Estimated by a model fitted to DFT

- γ-Ni(100) on a monoclinic Cu6Sn5(001) substrate: ML-predicted r2SCAN+rVV10 work of separation 3.21 J/m²
- R-3m Ba2NF(10-14) on Cmc21 Ca3Ti2O7(100): ML-predicted r2SCAN+rVV10 work of separation 1.27 J/m²
- body-centered cubic Li(100) on a tetragonal Ta3B2(100) substrate: ML-predicted r2SCAN+rVV10 work of separation 2.3 J/m²
- cubic Pd13Te3(111) on a cubic CdTe(111)A substrate: ML-predicted r2SCAN+rVV10 (remark: this method failed a lab check: work of separation) work of separation 1.89 J/m²
- Bi(0001) on SrSnO3(001) (orthorhombic perovskite structure): ML-predicted r2SCAN+rVV10 (remark: this method failed a lab check: a work of adhesion's change between two substrates) work of separation 0.58 J/m²
- face-centered cubic Pb(100) on a tetragonal CaHCl(001) substrate: ML-predicted r2SCAN+rVV10 (remark: this method failed a lab check: work of separation) work of separation 0.22 J/m²
- A-Nd2O3(0001) on a hexagonal BN(0001) substrate: ML-predicted r2SCAN+rVV10 work of separation 0.25 J/m²
- La(001) on Si-ended Mo3Si(110) (A15 structure): ML-predicted r2SCAN+rVV10 (remark: this method has passed no lab check, and failed one on pairs that react) work of separation 2.76 J/m²
- C11b TaNi2(110) on a corundum-type Mg4Nb2O9(0001) substrate: ML-predicted r2SCAN+rVV10 (remark: this method failed a lab check: work of separation) work of separation 1.13 J/m²
- tetragonal V3B2(201) on a hexagonal Nb4AlC3(0001) substrate: ML-predicted r2SCAN+rVV10 work of separation 5.16 J/m²
- cubic ZnSe(110) on a ReO3-type UO3(100) substrate: ML-predicted r2SCAN+rVV10 work of separation 0.74 J/m²
- Pm-3m TiRe(110) on Fd-3m YNi2(111): ML-predicted r2SCAN+rVV10 work of separation 3.72 J/m²
- CsCl-type TbMg(100) on a MgCu2-type HfMo2(111) substrate: ML-predicted r2SCAN+rVV10 work of separation 3.46 J/m²
- cubic Pd3Sn(100) on an orthorhombic Hf3AlN(001) substrate: ML-predicted r2SCAN+rVV10 work of separation 4.59 J/m²
- cubic NiAl(110) on an orthorhombic Ti3B4(001) substrate: ML-predicted r2SCAN+rVV10 work of separation 3.1 J/m²
- tetragonal CoPt(100) on a ζ-Fe2N-type V2C(111) substrate: ML-predicted r2SCAN+rVV10 work of separation 4.84 J/m²
- tetragonal CaMoO4(001) on a pyrochlore La2Sn2O7(100) substrate: ML-predicted r2SCAN+rVV10 work of separation 0.84 J/m²
- rhombohedral RbSmS2(10-14) on a tetragonal FeGa3(101) substrate: ML-predicted r2SCAN+rVV10 work of separation 1.04 J/m²
- B2 SmRh(111) on a cubic ZrRu(100) substrate: ML-predicted r2SCAN+rVV10 work of separation 3.95 J/m²
- hexagonal MnAs(10-10) on a rhombohedral NaInSe2(10-14) substrate: ML-predicted r2SCAN+rVV10 (remark: this method failed a lab check: work of separation) work of separation 0.44 J/m²
- cubic ZrC(100) on an orthorhombic K2PtS2(001) substrate: ML-predicted r2SCAN+rVV10 (remark: this method failed a lab check: work of separation) work of separation 0.36 J/m²
- rhombohedral Y2C(0001) on a rhombohedral RbHoO2(0001) substrate: ML-predicted r2SCAN+rVV10 (remark: this method failed a lab check: work of separation) work of separation 0.24 J/m²
- chalcopyrite CaGeN2(001) on an orthorhombic PdS2(001) substrate: ML-predicted r2SCAN+rVV10 work of separation 1.46 J/m²
- CuPd(110) on B-ended TaB2(0001) (aluminium diboride structure): ML-predicted r2SCAN+rVV10 (remark: this method has passed no lab check, and failed one on pairs that react) work of separation 3.48 J/m²